Surrogate-model predictions for known or invented materials:

ML-r²SCAN+rVV10 gives Sm<sub>2</sub>PF<sub>9</sub> (space group No. 33) an effective mass of electrons of 3.5 m_e.

ML-r²SCAN+rVV10 predicts that Pm-3m KZnF3(110) on R-3m CuInO2(01-12) (remark: this method failed a lab check) has a work of separation of 0.97 J/m^2.

ML-r²SCAN predicts that Cr<sub>3</sub>Co<sub>5</sub> (space group No. 65) has a bulk elastic modulus of 155 GPa.

ML-r²SCAN gives MgIn<sub>3</sub>Ag (space group No. 14) an E<sub>f</sub> of -0.03 eV per atom.

ML-r²SCAN gives Re<sub>2</sub>RuB<sub>6</sub> (space group No. 63) a resistivity ρ at 300 K of 10.8 μΩ·cm.

ML-r²SCAN predicts that a dilute S impurity in A15 Mo has a solution energy relative to the elemental solute of 0.64 eV.

ML-r²SCAN predicts that Cu and Si on each other's sites in SrMn2Co3Cu2Si3 (space group P-3m1) (charge: 0) has an energy required to interchange two atoms on nearby lattice sites of 0.79 eV.

ML-r²SCAN+rVV10 gives amorphous Al35Ga22As43 (remark: a learned potential made the glass) an elastic modulus of 70 GPa.

ML-r²SCAN gives Tb3Nd10YMg (space group P42mc) a plasma frequency ω<sub>p</sub> of 2.31 eV.

ML-r²SCAN+rVV10 with HSE06 band edges gives ML SnS<sub>2</sub>/Cu(111) (remark: this method failed a lab check) an n-SBH of 0.25 eV.

ML-r²SCAN with HSE06 band edges gives the InAs(110)/LaRh<sub>3</sub> interface (remark: this method failed a lab check) an n-SBH of -0.48 eV.

ML-r²SCAN, quasi-harmonic to first order predicts that Sc<sub>4</sub>MgCo<sub>3</sub> (space group No. 123) has an average linear CTE at room temperature (r2SCAN) of 11.5 ppm/°C.

an ML model of a learned potential predicts that amorphous Si81Ti19 oxynitride with 28% N has a density of 2.69 g/cm3.

ML-r²SCAN gives the c-BN(110)/Ho interface an interfacial energy per unit area (γ<sub>int</sub>) of 0.90 J/m^2.

ML-r²SCAN gives Zr<sub>7</sub>RhO<sub>16</sub> (space group No. 5) a shear modulus of elasticity of 74 GPa.

ML-HSE predicts that an O self-interstitial in ThZr<sub>2</sub>Ge<sub>9</sub>O<sub>24</sub> (space group No. 154) (remark: further charges may be stable) has a (0/-) charge transition level above the VBM of 3.00 eV.

ML-HSE gives Ag<sub>3</sub>(SO<sub>4</sub>)H (space group No. 215) an ε<sub>inf</sub> of 3.50.

ML-r²SCAN+rVV10 gives P4/nmm ZrS(001) on P42/mmc PtS(101) (remark: this method failed a lab check) a work of separation of 1.25 J/m^2.

ML-r²SCAN+rVV10 predicts that monolayer HfS2 on Ti3C2Cl2 has an unrelaxed work of adhesion of 0.24 J/m^2.

ML-r²SCAN+rVV10 predicts that TiAl(101) on top of SiO<sub>2</sub>(110) (rutile type) (remark: this method failed a lab check) has a work of separation of 1.48 J/m^2.

ML-r²SCAN+rVV10 with HSE06 band edges gives the SnSb<sub>2</sub>Te<sub>4</sub>(0001)/rhombohedral GeTe(11-20) heterointerface a valence band offset (film relative to the substrate) of -0.06 eV.

ML-r²SCAN+rVV10 predicts that Ta(100) on top of CoSn<sub>2</sub>(101) (remark: this method failed a lab check) has a work of separation of 3.24 J/m^2.

ML-r²SCAN predicts that amorphous Si<sub>0.77</sub>Zr<sub>0.13</sub>P<sub>0.1</sub>O<sub>2.05</sub> (remark: a learned potential made the glass) has a total dielectric constant (electronic + ionic) of 4.82.

ML-r²SCAN with HSE06's shift gives amorphous Al53Hf47 oxynitride with 20% N (remark: a learned potential made the glass; this method failed a lab check) a predicted band gap energy by the Tauc method of 4.34 eV.

ML-r²SCAN+rVV10 gives the (001) surface of Na5Ge2Se5 (space group P-1) an ionization potential of 4.41 eV.

ML-r²SCAN predicts that the F-terminated diamond(100)/Ni<sub>3</sub>B interface has an interfacial energy per unit area (γ<sub>int</sub>) of -1.88 J/m^2.

an ML model of a dielectric-dependent hybrid + SOC gives BaSn0.25Ti0.75O3/LaAl0.25Sc0.75O3 on SrSn0.75Ti0.25O3(001) (remark: this method failed a lab check) a conduction band offset (second layer relative to the first layer) of 2.83 eV.

ML-r²SCAN+U predicts that MnScTiO<sub>5</sub> (space group No. 19) has a shear modulus of elasticity of 69 GPa.

ML-r²SCAN gives Tm(SO<sub>4</sub>)(OH) (space group No. 14) an effective mass of electrons of 1.33 m_e.

an ML model of a learned potential gives amorphous Ga<sub>0.28</sub>Ge<sub>0.1</sub>As<sub>0.26</sub>Te<sub>0.14</sub>Se<sub>0.22</sub> a density of 4.84 g/cm3.

ML-r²SCAN with HSE06's shift predicts that amorphous As32Ge31Te37 (remark: a learned potential made the glass; this method failed a lab check) has a predicted band gap energy by the Tauc method of 0.53 eV.

ML-r²SCAN gives an AlGe<sub>2</sub>SbO<sub>8</sub>(001) slab (space group No. 71) an ionization potential of 7.90 eV.